# A fitted model's guesses for possibly hypothetical materials (not calculations)

With ML-r2SCAN+U, we obtain for MnInAsO6 (#149) a V/N of 10 Å3/atom. Calculations on K3CeNp2Te6 (#12) with ML-r2SCAN yield a V/N of 38 Å3/atom. With ML-r2SCAN, we obtain for Ca2Zr5Zn4 (#71) a V/N of 22 Å3/atom. Calculations on Cd2TaNbO4 (#6) with ML-r2SCAN yield a V/N of 14 Å3/atom. With ML-r2SCAN+rVV10, we obtain for Ba3SrNi2Sb4 (#87) a V/N of 31 Å3/atom. With ML-r2SCAN+U, we obtain for Cu2V2Si2O9 (#60) a V/N of 11 Å3/atom. With ML-r2SCAN, we obtain for Mn2FeNi4C4 (#123) a V/N of 9.6 Å3/atom. Calculations on LaMnVO5 (#14) with ML-r2SCAN yield a V/N of 14 Å3/atom.